## C6H16Na2Sb4N2 (space group P21/c), (100) surface, from the bulk band edges
ML-HSE results
ionization potential: 4.52 eV

## RaIn₂O₄ (radium indium oxide) (space group #14), (100)-oriented surface, from the bulk band edges
ML-HSE results
ionization potential: 5.88 eV

## NiSiO₃ (nickel metasilicate) (space group #148), (0001)-oriented surface, from the bulk band edges
ML-r2SCAN+U results
ionization potential: 5.51 eV

## ZnCaSi₄O₁₀ (001) (space group #130), from the bulk band edges
ML-HSE results
ionization potential: 6.25 eV

## CaGeO3 (space group C2/c), (001) surface, from the bulk band edges
ML-r²SCAN results
ionization potential: 6.77 eV

## BaMnNd₂O₅ (barium manganese neodymium oxide) (space group #14), (001)-oriented surface, from the bulk band edges
ML-HSE results
remark: 4f levels left out
ionization potential: 4.06 eV

## ZrRuOsSi (zirconium ruthenium osmium silicide) (space group #129), (112)-oriented surface, from the bulk band edges
ML-HSE results
ionization potential: 4.28 eV

## Li₂PaNpN₄ (lithium protactinium neptunium nitride) (space group #119), (110)-oriented surface, from the bulk band edges
ML-HSE results
ionization potential: 3.99 eV